# Output of a DFT surrogate for possibly hypothetical materials

Ti3Ir2AgInN2 (P2/m), (001) surface by an ML model of the study of adsorption in HSE06+D4 (starting from r2SCAN's structures) → energy of adsorption of CO from the D4-corrected HSE06 hybrid functional -0.44 eV
Eu2TiN2(1 0 0) surface (C2/m) by an ML model of the study of adsorption in HSE06 (starting from r2SCAN's structures) → HSE06 adsorption energy of CO -1.50 eV
HfTi2C3(01-12) surface (P-3m1) by an ML model of the study of adsorption in HSE06 (starting from r2SCAN's structures) → energy of hydrogen adsorption with the Heyd–Scuseria–Ernzerhof (HSE06) functional -0.77 eV
Nb4FeP(1 0 2) surface (P4/mmm) by an ML model of the study of adsorption in HSE06 (starting from r2SCAN's structures) → energy of hydrogen adsorption with the Heyd–Scuseria–Ernzerhof (HSE06) functional -1.17 eV